# Predictions of a model fitted to DFT for real and hypothetical materials (not first-principles results)

With ML-r2SCAN, we obtain for La$_3$P$_7$Ge$_2$ (I4/mmm) a cohesive energy of 4.42 eV/atom.
With ML-HSE06 + SOC, we obtain for the In$_{0.4375}$Ga$_{0.5625}$As$_{0.25}$P$_{0.75}$/GaSb interface, strained to GaSb (001) a predicted first layer's gap of 0.495 eV.
With ML-r2SCAN, we obtain for the calcium magnesium tungsten nitride Ca$_2$MgWN$_4$ (Pmn2$_1$) a distance to the next conduction band of 0.10 eV.
With ML-r²SCAN+rVV10, we obtain for Si$_{0.81}$Al$_{0.19}$O$_{0.47}$N$_{0.96}$ glass (remark: a learned potential made the glass) a mean coordination of the cations of 4.04.